These calculated values have been blurred a little, so none is exact.

The segregation energy per defect for a Σ = 11 (113) CSL boundary in iridium with one H atom in each of voids 1 and 2 and P in place of the tightly packed Ir atom, according to approximate r2SCAN (VASP, on a learned potential's structure, mesh ang: 32), is about -0.51 eV.
Note on monolayer GaSe supported on Cr(100) (remark: the sheet didn't stay whole; this method failed a lab check: a barrier's change between two contacts, against spectra): p-type Schottky barrier height with approximate r2SCAN+rVV10 with HSE06 band edges is about 1.0 eV.
Approximate r²SCAN predicts the Em (3D, upper bound) for diffusion of Al-site Ge via Al vacancies in corundum Al2O3 (doubly negative) to be 1.92 eV.
The approximate r2SCAN+rVV10 with HSE06 band edges prediction for the CBO (HfSSe − arsenene) of monolayer HfSSe stacked on monolayer arsenene is about -1.3 eV.
Density functional theory with approximate HSE06 puts the binding energy Eb for neutral defects (positive means attraction) for the Zn–Zn complex (Zn(Ga)–Zn(Ga)) in CuAu-I ordered In0.5Ga0.5As (P-4m2, tetragonal, atomically ordered alloy) at -0.25 eV.
Within the approximate HSE06 approximation, the (4+/6+) thermodynamic transition level above the valence band edge for the N–Ta complex (N(O)–Ta(Hf)) in monoclinic ordered Hf0.5Zr0.5O2 (Pc, monoclinic, atomically ordered alloy) (remark: the host may rearrange around N_O–Ta_Hf(+6); N_O–Ta_Hf(+6) may not be converged) takes the value 1.21 eV.
The entry for B on Si's site next to interstitial H in α-quartz SiO2 (P3221) (remark: B_Si–H_i(-2) is lower with its parts further apart; the host may rearrange around B_Si–H_i(-2)) records the approximate HSE06 (2-/0) thermodynamic transition level below the conduction band edge as 1.0 eV.
In the approximate r²SCAN description of GaAs on Ge(110) with Se incorporated on Ge sites at the interface (impurity sheet density 1.46×10¹⁴ cm⁻²), the shift in band alignment of GaAs with respect to germanium is about 0.40 eV.
Our approximate r²SCAN estimate of the energy barrier for three-dimensional migration for diffusion of interstitial La in ZnO (triply positive) (remark: In r2SCAN a form with the displaced host atom further from the guest, or the host further rearranged, lies up to 0.5 eV below the lowest compact form) is 1.42 eV.
The approximate r2SCAN+rVV10 with HSE06 band edges number for the p-type Schottky barrier height of As(0001) [R-3m] deposited on InGaSb2(100) [P-4m2] [zincblende (110)] (remark: this method failed a lab check: a barrier's change between two metals on one substrate) is 0.95 eV.
Turning to Fd-3m C(111) on Fm-3m LaP(100), the approximate r2SCAN+rVV10 with HSE06 band edges CBO (C − LaP) amounts to 3.81 eV.
Approximate HSE06 | the vacancy–H complex (V(O)–H(i)) in C-type Y2O3 (remark: the atom fills the vacancy) | binding energy Eb for (V(O)–H(i))^• formed from V(O)^•• + H(i)′ (positive means attraction) | 3.06 eV
This section concerns diffusion of interstitial Cl in rutile GeO2 (singly negative) (remark: In r2SCAN a form with the displaced host atom further from the guest, or the host further rearranged, lies up to 0.3 eV below the lowest compact form), whose migration energy along [0 0 1] in approximate HSE06 is about 0.2 eV.
